Properties predicted by machine learning for materials that may not exist (not simulated directly).

ML-r²SCAN+rVV10 run on Ca3Zn2Ag2Sb4 (space group Pm) finished: bulk modulus = 52 GPa
ML-RPBE run on Ni1 Sb3 Sc2(111) (space group Fmmm) finished: adsorption energy of H by RPBE = -0.08 eV
an ML model of the study of a defect (r²SCAN+rVV10, against HSE06's band edges) run on Cu2 Ga2 S1 Te3 (space group C2), point defect Zn_{Cu} (remark: further charges may be stable) finished: defect's formation energy in mid-gap, under the growth that favours it = 0.79 eV
ML-DFT-r2SCAN run on W28Tc4Si7 (space group P4mm) finished: predicted band gap = 0.00 eV
ML-DFT-HSE06 run on La2 Mg1 O6 S1 (space group P2₁/c), point defect Zr_{La} (remark: further charges may be stable) finished: transition level above valence band (0/-1) = 3.78 eV
ML-r²SCAN+U run on Co1 Mn2 O12 P3 (space group P1̄) finished: shear modulus = 54 GPa
ML-DFT-r2SCAN run on amorphous zirconium niobium oxynitride (Zr₀.₈₇Nb₀.₁₃O₀.₈₂₆N₀.₈₂₆) (remark: a learned potential made the glass) finished: static dielectric constant = 30.4
ML-DFT-r2SCAN run on Al2 Cr1 Fe7 Pd2 (space group P6̄m2) finished: predicted band gap = 0.00 eV
ML-DFT-r2SCAN run on Ti4GeP2S (space group P-6m2) finished: predicted band gap = 0.00 eV
ML-RPBE run on CaIr2ZnSi (space group P4/nmm), (111) surface finished: adsorption energy of N by RPBE = -0.01 eV
ML-DFT-r2SCAN run on As1 Mg1 Zr3 (space group Pm3̄m) finished: shear modulus = 41.3 GPa
ML-HSE06+SOC run on interface of Ga₀.₁₂₅In₀.₈₇₅As with AlSb₀.₅₆₂₅As₀.₄₃₇₅, coherently strained to (001)-oriented InAs (remark: this method failed a lab check) finished: electron barrier from the first layer into the second = 1.10 eV
ML-r²SCAN+rVV10 with HSE06 band edges run on Ag1 Ga2 P1 Se2 (space group I4̄m2), point defect V_{Se} (remark: further charges may be stable) finished: transition level above valence band (0/-1) = 0.82 eV
ML-DFT-PBEsol run on Pr4 Si5 Zn3 (space group P6̄m2) finished: shear modulus = 62 GPa
ML-DFT-r2SCAN run on Sc2 Y3 (space group C2/c) finished: plasma frequency = 1.80 eV
ML-r²SCAN+rVV10 run on Cd(0001) on LaB6(111) (calcium hexaboride structure) (remark: this method failed a lab check) finished: work of separation = 0.88 J/m²